{"formula": "C17H15CdNO6", "sg": "No. 15", "xc": "ML-r2SCAN+rVV10", "formation energy per atom [eV atom⁻¹]": -0.36}
{"formula": "YCu2Ag3", "sg": "P6/mmm", "xc": "ML-r2SCAN", "room-temperature resistivity [μΩ cm]": 12.3}
{"formula": "KTa0.5Nb0.5O3/PbGeO3 heterojunction grown on SrTiO3(001)", "xc": "an ML model of a dielectric-dependent hybrid with spin–orbit coupling", "remark": "this method failed a lab check", "ΔEc (PbGeO3 relative to KTa0.5Nb0.5O3) [eV]": -1.60}
{"formula": "rubidium zinc germanide (Rb2Zn3Ge2)", "sg": "No. 199", "case": "(100) surface plane", "xc": "ML-r2SCAN", "valence band maximum below the vacuum level [eV]": 2.47}
{"formula": "platinum monogermanide", "sg": "No. 63", "xc": "ML-r2SCAN", "room-temperature resistivity [μΩ cm]": 24.8}
{"formula": "LiMnVO4", "sg": "Cmcm", "case": "F on O's site", "xc": "ML-r2SCAN with HSE06 band edges", "remark": "further charges may be stable", "(+1/0) defect level above the top of the valence band [eV]": 2.00}
{"formula": "calcium aluminum oxide (Ca11Al14O32)", "sg": "No. 5", "case": "vanadium substituting for Al, in the growth that favours it most", "xc": "ML-r2SCAN with HSE06 band edges", "remark": "further charges may be stable", "defect formation energy E^f for a mid-gap Fermi level [eV]": 0.07}
{"formula": "Zr3Ag6Te6Pb2O18F10", "sg": "C2/m", "case": "N on O's site", "xc": "ML-r2SCAN with HSE06 band edges", "remark": "further charges may be stable", "(0/-1) defect level above the top of the valence band [eV]": 1.18}
{"formula": "potassium scandium telluride (KScTe2)", "sg": "No. 166", "xc": "ML-r2SCAN and r2SCAN+rVV10", "optical dielectric constant": 6.95}
{"formula": "a-SiO2/a-HfO2 (oxide layer: 75% Y + 25% Li)", "xc": "ML-r2SCAN", "remark": "a learned potential made the glass; this method failed a lab check; the HfO2 is largely crystalline", "Vt shift [V]": -0.562}
{"formula": "Rb2MgPuS4", "sg": "P2/m", "xc": "ML-r2SCAN+rVV10", "electron effective mass m* [m₀]": 10.8}
{"formula": "Mg2MoTl intermetallic", "sg": "No. 123", "case": "(001) surface plane", "xc": "ML-RPBE", "energy of adsorption of OH (GGA-RPBE) [eV]": -1.21}